Estimates, from a fitted model

compound | ML-estimated band gap [eV]
CsGe2BTe6 | 1.03
KSb0.15Nb0.85Te2O7 | 3.57
Tl0.96Cl0.04F3 | 3.99
HgBaAsS3 (space group Cmcm) | 2.32
S0.3Se2.7Sb2 | 1.17
NdIn2.26Ga0.74S6 | 1.83
BCaLaS4 | 3.25
Dy4Te3Se4 | 0.97
CsAsS2 | 2.63
GaP6O10 | 5.63
Hf0.75Zr0.25Se2 | 1.03
Dy1.9Lu0.1O3 (dysprosium lutetium oxide) | 5.07
PbO0.9Se0.1 (space group Fm-3m) | 1.84
K1.96Li0.04HgO2 (potassium lithium mercury oxide) | 2.96
Ag4PbS3 | 1.10
Li2Bi8S13 (lithium bismuth sulfide) | 0.86